Every entry in this file is a machine-learned estimate of what the listed functional would return, not a calculated or measured result. Some random noise has been added.

Result for yttrium on germanium(001) with the Si_Ge substitutional defect at the interface (remark: an idealized interface), ML-estimated DFT-r2SCAN level, segregation energy (energy change on moving the dopant from inside the semiconductor to its most stable interface site): about 0.2 eV.
When an interstitial Al atom at the junction of trichromium silicide and silicon(001) (remark: an idealized interface) is treated with ML-estimated DFT-r2SCAN, the energy of segregation (dopant at the optimal interface site minus dopant in the semiconductor) is -2.0 eV.
The ML-estimated DFT-r2SCAN result for the segregation energy (best interface site versus semiconductor bulk, negative values favour pile-up) of the Ta interstitial at the buried interface of YRh-covered silicon(001) (remark: an idealized interface) is -2.4 eV.
As for the Se-on-Si substitution at the junction of TiRu (relaxed from COD 1537946) and silicon(001) (remark: an idealized interface), the interfacial dopant segregation energy with ML-estimated DFT-r2SCAN comes out at -1.4 eV.
This section concerns a single Mo interstitial located at the silicon(001)/a-Tb2O3 boundary (remark: an idealized interface; a learned potential made the glass), whose interface segregation energy (lowest-energy interface site minus semiconductor bulk site) in ML-estimated DFT-r2SCAN is about -0.84 eV.
We report the ML-estimated DFT-r2SCAN best-site segregation energy (interface minus semiconductor interior) for Pt at an interstitial site at the interface that silicon(110) forms with ZrGa (remark: an idealized interface) as -2.6 eV.
The table lists the ML-estimated DFT-r2SCAN best-site segregation energy (interface minus semiconductor interior) for the calcium (fcc)/silicon(111) heterointerface hosting substitutional Bi (remark: an idealized interface) as -1.29 eV.
Using ML-estimated DFT-r2SCAN, we find that the segregation energy (negative when the best interface site is more stable than a site inside the semiconductor) for an extra Cl atom between lattice sites at an interface site in the ScPt3 (relaxed from COD 1523300)/silicon(001) stack (remark: an idealized interface) is -2.7 eV.
For an interface between tungsten and silicon(001) containing the Na_i defect (remark: an idealized interface), we find the ML-estimated DFT-r2SCAN bulk-to-interface segregation energy to be -1.3 eV.
What does ML-estimated DFT-r2SCAN give for the dopant segregation energy of one Hf atom in an interstitial position at an interface site in the Hf3Ge2/silicon(001) stack (remark: an idealized interface)? -2.64 eV.
Question: For an interface between AuSn and silicon(110) containing interstitial Au (remark: an idealized interface), what is the dopant segregation energy (positive if the dopant prefers the semiconductor interior to every interface site) in ML-estimated DFT-r2SCAN? Answer: -2.6 eV.
For a substitutional Al atom at the buried interface of magnesium-covered silicon(110) (remark: an idealized interface), ML-estimated DFT-r2SCAN gives the segregation energy (negative when the best interface site is more stable than a site inside the semiconductor) as -0.9 eV.
The value we adopt for the ML-estimated DFT-r2SCAN segregation energy (negative when the best interface site is more stable than a site inside the semiconductor) of an interstitial Pt atom at the interface that silicon(001) forms with LaPd3 (remark: an idealized interface) is -2.7 eV.
In this work, the segregation energy (negative when the best interface site is more stable than a site inside the semiconductor) for one Ga atom in place of a host Si atom at an interface site in the scandium monogermanide/SiGe(001) stack (remark: an idealized interface) at the ML-estimated DFT-r2SCAN level is -1.2 eV.
